Values estimated by a neural network

| Crystal | Space group | System | Theory | Frequency below which heat is carried (50%) [cm-1] |
|---|---|---|---|---|
| Np₃SrNa₇O₁₄ | P1, no. 1 | at T = 300 K | ML-r2SCAN+U | 41.1 |
| Cu2CdGeSe2S2 | C2 | at 300 K | ML-r2SCAN | 27.7 |
| CdBaS₂ | Pnma, no. 62 | at T = 300 K | ML-r2SCAN | 37.9 |
| MnLi₂SiSe₄ | Pmn2₁, no. 31 | at T = 300 K | ML-r2SCAN+rVV10 | 33.0 |
| Na25Mg2AlBi6Se7 | P2/c | at 300 K | ML-r2SCAN+rVV10 | 24.8 |
| Mn₃Na₂S₄ | Ibam, no. 72 | at T = 300 K | ML-r2SCAN+rVV10 | 45.7 |
| CaIn2As2 | R-3m | at 300 K | ML-r2SCAN | 45.8 |
| C₄O₂N₁₀ | P2₁/c, no. 14 | at T = 300 K | ML-r2SCAN | 50.1 |
| AsBSe₂ | C2/m, no. 12 | at T = 300 K | ML-r2SCAN | 57.2 |
| palladium diselenide | P2₁/c, no. 14 | at T = 300 K | ML-r2SCAN+rVV10 | 50.1 |
| Al₂InN₃ | Cmc2₁, no. 36 | at T = 300 K | ML-r2SCAN | 69.9 |
| PdRb₂Se₂ | Immm, no. 71 | at T = 300 K | ML-r2SCAN+rVV10 | 43.1 |
| MgTi₂S₂O₈F₂ | P-1, no. 2 | at T = 300 K | ML-r2SCAN+U | 72.4 |
| VZrSr₂O₆ | P-1, no. 2 | at T = 300 K | ML-r2SCAN+U | 109 |
| SrAs₃Pb₂F₁₅ | P6₃, no. 173 | at T = 300 K | ML-r2SCAN | 26.5 |
| SrAl2(PO4)2 | P-1 | at 300 K | ML-r2SCAN | 60.5 |
| KTbCoWO6 | P21 | at 300 K | ML-r2SCAN+U | 50.2 |
| MnLa₄OSe₆ | P6₃mc, no. 186 | at T = 300 K | ML-r2SCAN | 36.6 |
| Sc₂BaSi₃O₁₀ | P2₁/m, no. 11 | at T = 300 K | ML-r2SCAN | 60.0 |
| Fe₂In₂MgCuO₈ | R3m, no. 160 | at T = 300 K | ML-r2SCAN | 58.1 |
| CuInGeSe4 | I-4 | at 300 K | ML-r2SCAN+rVV10 | 32.7 |
| TaPO₅ | P-4m2, no. 115 | at T = 300 K | ML-r2SCAN | 75.2 |
| SbOS₃ | C2/m, no. 12 | at T = 300 K | ML-r2SCAN+rVV10 | 43.2 |
| MnZnBa₃O₆ | R-3c, no. 167 | at T = 300 K | ML-r2SCAN+U | 51.9 |
| Co₂Mn₄Ca₃F₁₈ | P2₁/c, no. 14 | at T = 300 K | ML-r2SCAN+U | 54.8 |
| CdHg₂SrS₄ | I-42m, no. 121 | at T = 300 K | ML-r2SCAN+rVV10 | 35.4 |
| CaLaCsSe₃ | Cmcm, no. 63 | at T = 300 K | ML-r2SCAN+rVV10 | 45.4 |
| RaO₂ | C2/c, no. 15 | at T = 300 K | ML-r2SCAN | 46.2 |
| VBaSe₄ | P2₁/c, no. 14 | at T = 300 K | ML-r2SCAN | 28.8 |
| NdNaC₂Se₂O₁₂ | P-1, no. 2 | at T = 300 K | ML-r2SCAN | 43.2 |
| lithium zinc thiophosphate | I-4, no. 82 | at T = 300 K | ML-r2SCAN | 42.1 |
| TiCa₂O₄ | Pnma, no. 62 | at T = 300 K | ML-r2SCAN | 75.0 |